# ML estimates for real and hypothetical materials (not simulated directly)

Be5Sb2Te4 (space group Pnma, no. 62), Zn_i; an ML model of the study of a defect (r2SCAN+rVV10, against HSE06's band edges) (remark: further charges may be stable); ΔHf of the defect at EF = E_VBM + Eg/2 in its most favorable growth limit 2.79 eV
InTe(110) covered by LuNbO4(22-1); ML-r2SCAN+rVV10 (remark: this method failed a lab check); W_sep 0.65 J/m2
Ru(10-10)–1L-MoS2 interface; ML-r2SCAN+rVV10; unrelaxed work of adhesion 1.84 J/m2
Ca4SiO2 (space group P4/nmm, no. 129); ML-DFT-HSE06; ε_inf 9.3
ScPt on GaP(001); ML-DFT-r2SCAN; interfacial energy σ 0.35 J/m2
Ta4Si6BMo2 (space group Cc, no. 9); ML-DFT-r2SCAN; electron-phonon resistivity at 300 K 59 micro-ohm cm
SrZn3Cu13BiS12 (space group P-1, no. 2), temperature: 300; ML-DFT-r2SCAN; mean κ_lat at room temperature with no phonon–isotope scattering (r2SCAN phonon BTE) 0.66 W m-1 K-1
La2Ni2SbTe2As (space group Pc); ML-DFT-r2SCAN; estimated VBM–CBM gap 0.00 eV
amorphous La79Ti21 oxide; ML-DFT-r2SCAN (remark: a learned potential made the glass); static k value 25.3
LaP2O6F (space group P-1, no. 2); ML-r2SCAN+rVV10; conduction-band effective mass 31 m₀
Ge(110)/ScZn interface; ML-r2SCAN with HSE06 band edges (remark: this method failed a lab check); n-type Schottky barrier 0.43 eV
film of CaTiO3(100) on Ba2ZrS4(101), lattice match 3; ML-r2SCAN+rVV10 with HSE06 band edges; valence-band offset (film minus the substrate) -2.01 eV
BaAg2SnSe4 (space group Ama2); ML-DD-r2SCANH with spin-orbit coupling; estimated VBM–CBM gap 1.79 eV
Sb(0001) bonded to BeAl2O4(100) (olivine structure); ML-r2SCAN+rVV10 with HSE06 band edges; n-type Schottky barrier 5.38 eV
(10-12)-oriented ScBeSi surface (space group P-6m2, no. 187); ML-r2SCAN+rVV10; workfunction 4.07 eV
K2US4 (space group I4/mmm, no. 139), Ba_K; ML-r2SCAN with HSE06 band edges (remark: further charges may be stable); (1+/0) level relative to the valence band maximum 1.29 eV
Bi2Ge3Te6 (space group Cm, no. 8); ML-DFT-HSE06; estimated VBM–CBM gap 0.56 eV
(111)-oriented Zr2GaSi3 surface (space group Pmma, no. 51); ML-DFT-r2SCAN; workfunction 4.13 eV
a-In-Se-Te (33 at.% Se and 31 at.% Te, balance In); ML-r2SCAN+rVV10 (remark: a learned potential made the glass); formation energy E_f -0.39 eV/atom
Fe3AlN (space group Pm-3m), N migration by the vacancy mechanism, path: the easiest; ML-r2SCAN on a learned potential's paths; E_mig 2.88 eV
a-Si0.893N0.107:H (44 at.% H, mass density 1.951 g cm⁻³); ML-DFT-r2SCAN (remark: a learned potential made the glass); static k value 9.5
Tl3YS3 (space group R-3); ML-DD-RSH-CAM with spin-orbit coupling; estimated VBM–CBM gap 1.85 eV
(100)-oriented RhAuBi4 surface (space group P4/mmm, no. 123); ML-r2SCAN+rVV10; workfunction 4.22 eV
(20-3)-oriented KB4Pb2SeO10F3 surface (space group C2, no. 5), from the bulk band edges; ML-DFT-HSE06; IP 7.90 eV